ML-DFT (r2SCAN) predicts that Cu3MgPt3Y (P21/c, No. 14) has a bulk modulus of 145 GPa.
ML-HSE06 with spin–orbit coupling predicts that a Cd0.0625Mg0.9375S/In0.25Al0.5625Ga0.1875As heterostructure, pseudomorphic on Hg0.5625Zn0.4375S0.5Se0.5(110) (remark: this method failed a lab check) has an electron barrier from the first layer into the second of -0.13 eV.
ML-hybrid DFT (HSE06) predicts that In4Rb2SiTe3 (Cm, No. 8) has an electronic permittivity of 9.3.
ML-DFT (r2SCAN) gives Ru in dilute solid solution in zirconium (Zr) (P6/mmm, No. 191) a heat of solution from its element of 0.29 eV.
ML-DFT (r2SCAN) gives Al3CuNi4ScY (P1, No. 1) a plasma frequency of 3.61 eV.
ML-DFT (r2SCAN) gives Ag2AuPt2 (P63/mmc, No. 194) a shear modulus of 46.9 GPa.
ML-DFT (r2SCAN) gives AsRh5Ti (P4/mmm, No. 123) an estimated band gap of 0.00 eV.
ML-r2SCAN with HSE06 band edges gives Li_Cd in CdCu2SSe3Sn (Cm, No. 8) (remark: further charges may be stable) a transition level above valence band (0/-1) of 0.03 eV.
ML-r2SCAN+U+rVV10 predicts that CdCl6MgTi (P-31m, No. 162) has a formation energy of -1.79 eV per atom.
ML-r2SCAN+rVV10 with HSE06 band edges predicts that AgMg(110) on top of corundum-structured Al2O3(0001) has an electron barrier of 3.60 eV.
ML-r2SCAN+rVV10 predicts that CuZn(110) on top of bixbyite-structured In2O3(110) (remark: this method failed a lab check) has a work of separation of 1.52 J/m².
ML-r2SCAN+rVV10 gives MgRaRb2Se5Th (P1, No. 1) a hole mass of 2.22 m_e.
ML-r2SCAN+rVV10 predicts that R-3m RbLuS2(0001) on I4/mmm ZrH2(101) (remark: this method failed a lab check) has a work of separation of 0.24 J/m².
ML-DFT (r2SCAN) predicts that F3LaMg2N6Nb2Si (Fdd2, No. 43) has an electron effective mass of 0.78 electron masses.
ML-r2SCAN with HSE06 band edges gives Cu_i in BaIn2O4 (P21/c, No. 14) (in the growth limit that most favours this defect) (remark: further charges may be stable) a formation energy with Fermi level in mid gap of 0.70 eV.
ML-r2SCAN with HSE06 band edges predicts that Ni2Si on H-terminated diamond(110) (remark: this method failed a lab check) has an electron barrier of 4.91 eV.
ML-hybrid DFT (HSE06) predicts that AlGe2NaP4 (Pc, No. 7) has an electronic permittivity of 8.6.
an ML model of a dielectric-dependent hybrid with spin–orbit coupling predicts that a Sr0.5Pb0.5Ti0.75Ge0.25O3/KTa0.75Nb0.25O3 heterostructure, pseudomorphic on KTaO3(001) (remark: this method failed a lab check) has an electron barrier from the first layer into the second of -0.24 eV.
ML-r2SCAN+rVV10 gives a-AlSiOxNy (Al:Si = 71:29, O:N = 65:35) (remark: a learned potential made the glass) a density of 3.02 g/cm³.
ML-r2SCAN+rVV10 predicts that a neutral Pa vacancy in FrPaSe3 (P21) (Pa-rich) has a formation energy of 7.17 eV.
ML-DFT (r2SCAN) predicts that GeSn3Ti2Zr2 (P3, No. 143) has a mean linear thermal expansion at 300 K of 10.4 ppm/K.
ML-r2SCAN+rVV10 with HSE06 band edges predicts that cubic CrN(100) on a monoclinic SrAl4O7(110) substrate has a valence offset (film less substrate) of 2.54 eV.
ML-DFT (r2SCAN) predicts that AgAlCd2Te4 (I-42m, No. 121) has a shear modulus of 15.4 GPa.
ML-DFT (r2SCAN) gives AlMn3Ti2 (100) (P4/mmm, No. 123) a surface energy of 1.85 J/m².